Throughout this document, values are a machine-learned model's estimates of what the named functional would produce, not calculations or measurements. Some random noise has been added.

For the defect binding energy (pair and separate parts all uncharged, positive means bound) of the 1NN complex of substitutional Ta on the Zn site with the O vacancy in wurtzite ZnO, ML-HSE06 yields about 0.1 eV.
The binding energy (energy released when two neutral defects form a neutral pair) that ML-HSE06 assigns to SiGe (F-43m) with the Zr_Si substitutional defect sitting right next to Re at a site normally held by Ge is about 1.4 eV.
The ML-HSE06 number for the pairwise binding energy of BeO (P63mc) with B substituting for Be sitting right next to one Co atom in place of a host Be atom (remark: all defects neutral) is 2.22 eV.
Density functional theory with ML-r2SCAN+rVV10 puts the relaxed film-substrate work of separation for Cr(110) bonded to TiB(101) (FeB structure) with 2.9 atoms/nm² of N in between (remark: this method has passed no lab check, and failed one on pairs that react) at 3.1 J/m².
For one W atom in place of a host Al atom directly beside the Ti_Al substitutional defect in Al2O3 (C2/m) (remark: all defects neutral), the pair binding energy at the ML-HSE06 level of theory is 1.0 eV.
With exchange and correlation described by ML-r2SCAN, the dopant segregation energy (positive if the dopant prefers the semiconductor interior to every interface site) for an extra Sc atom between lattice sites at an interface site in the YIn3 (relaxed from COD 1539399)/Si(110) stack (remark: an idealized interface) is about -2.40 eV.
Question: For a defect pair in SiGe, ordered as zinc blende (the real alloy is random) with an extra Ag atom between lattice sites next to interstitial Nb, what is the binding energy (neutral pair relative to its separate neutral parts, positive if bound) in ML-HSE06? Answer: 0.8 eV.
Using ML-r2SCAN, we find that the minimum segregation energy (interface minus semiconductor interior, at the most favourable site) for an interstitial F atom placed at the Pt7Cu (relaxed from COD 9017665)-on-Si(110) interface (remark: an idealized interface) is about -0.8 eV.
Next is Sn at a site normally held by Si at the interface between ScGe and Si(110) (remark: an idealized interface), where ML-r2SCAN puts the segregation energy per dopant atom at -0.4 eV.
Note on a film of Pd(111) on Hf-ended SrHfO3(101) (orthorhombic perovskite structure) with 9.0 atoms of O per square nanometre at the interface (remark: this method failed a lab check: a work of adhesion's change between two substrates): work of adhesion (energy per area to part the interface into relaxed surfaces, leaving the impurity where the energy is lower) with ML-r2SCAN+rVV10 is about 1.2 J/m².
We consider an extra Ta atom between lattice sites at the buried interface of Yb-covered Si(110) (remark: an idealized interface), for which the ML-r2SCAN segregation energy (best interface site versus semiconductor bulk, negative values favour pile-up) is about -1.5 eV.
Our ML-r2SCAN estimate of the segregation energy (final minus initial energy as the dopant leaves the semiconductor interior for the best interface site) for Se on the Si sublattice at the interface of Si(001) with an overlayer of YB2 (remark: an idealized interface) is about -2.5 eV.
In the ML-HSE06 description of the nearest-neighbour pair of the Co_Ge substitutional defect and Zr substituting for Si in SiGe, ordered as zinc blende (the real alloy is random) (remark: all defects neutral), the defect-defect binding energy is 1.5 eV.
As for Fe substituting for Si and the Hf interstitial in adjacent positions in the SiGe, ordered as zinc blende (the real alloy is random) lattice (remark: all defects neutral), the defect-defect binding energy with ML-HSE06 comes out at 2.83 eV.
Within the ML-HSE06 approximation, the pair binding energy (neutral charge states, negative if unbound) for substitutional Pt on the La site immediately neighbouring Ga occupying one La site in rhombohedral LaAlO3 takes the value about 0.8 eV.
The predicted interfacial segregation energy (energy at the preferred interface site, taking the semiconductor interior as zero) for TiNi2Ga on Si(001) with a single N interstitial at the interface (remark: an idealized interface), using ML-r2SCAN, is about -2.35 eV.
